Estimates for ideal, clean interfaces

- hexagonal Tc(10-10)/cubic VRh3(100) interface: surrogate r2SCAN+rVV10 work per unit area to separate the interface into two free surfaces 5.57 J/m2
- tetragonal TiAl(101)/tetragonal Ta2Si(101) interface: surrogate r2SCAN+rVV10 work per unit area to separate the interface into two free surfaces 3.86 J/m2